compound	method	mass density (ρ) [g/cm^3]
a-Ge0.04As0.26Sb0.08S0.62	an ML model of a learned potential	3.1
amorphous Si9Sb11Se80	an ML model of a learned potential	4.2
a-Ge0.26Si0.62Sb0.12	an ML model of a learned potential	4.3
a-In0.24Ge0.16As0.24Se0.36	an ML model of a learned potential	5.0
a-Ta0.18Ga0.11Ge0.12Se0.59	an ML model of a learned potential	5.2
amorphous Sb64Al36 oxynitride with 29% N	an ML model of a learned potential	4.7
(Al2O3)0.43(La2O3)0.133(SiO2)0.25(TiO2)0.188 glass	an ML model of a learned potential	3.6
amorphous silicon yttrium oxynitride (Y/(Si+Y) = 0.47, N/(N+O) = 0.32)	an ML model of a learned potential	4.0
a-Ga0.18As0.52S0.3	an ML model of a learned potential	4.0
amorphous La55Sb37Al8 oxynitride with 36% N	an ML model of a learned potential	5.5
amorphous La51Si33Al10Ti6 oxide	an ML model of a learned potential	4.7
amorphous Si53La27Sr20 oxynitride with 17% N	an ML model of a learned potential	4.2